Calculated results with some random noise added

| formula | symmetry | system | method | remark | result |
|---|---|---|---|---|---|
| CdTe (cadmium telluride) | - | P–P defect pair (P_Te–P_Te) | approximate HSE06 | a lower state of P_Te–P_Te(+1) may be missing | ε(+/2-) − Ev 0.41 eV |
| alpha-quartz germania | P3121 | Hf–P defect pair (Hf_Ge–P_Ge) | approximate HSE06 | the host may rearrange around Hf_Ge–P_Ge(-1) | ε(+/-) − Ev 5.68 eV |
| tetragonal STO | I4/mcm | Al–La defect pair (Al_Ti–La_Sr) | approximate HSE06 | sensitive to the host's soft mode; the perfect host can distort, which the reference lacks | ε(2+/0) − Ev 0.29 eV |
| alpha-quartz silica | - | S substitutional on O | approximate HSE06 | at or just beyond a band edge in HSE06 | ε(0/-) − Ev 8.14 eV |
| beta-silicon nitride | - | Hf–vacancy defect pair (Hf_Si–V_Si) | approximate HSE06 | the host may rearrange around Hf_Si–v_Si(-2); Hf_Si–v_Si(-4) may not be converged; Hf_Si–v_Si can rearrange into a lower defect | ε(2-/4-) − Ev 2.8 eV |
| monoclinic HfO2 | P21/c | N on O's site next to interstitial F | approximate HSE06 | N_O–F_i(+2) can rearrange into a lower defect; the host may rearrange around N_O–F_i(+2); N_O–F_i(0) can rearrange into a lower defect; N_O–F_i can rearrange into a lower defect | ε(2+/0) − Ev 1.74 eV |
| monoclinic zirconium dioxide | - | Cl–N defect pair (Cl_O–N_O) | approximate HSE06 | the host may rearrange around Cl_O–N_O(+2) | ε(3+/2+) − Ev 2.13 eV |
| alpha-aluminum oxide | - | F–Zr defect pair (F_O–Zr_Al) | approximate HSE06 | - | ε(+/0) − Ev 6.78 eV |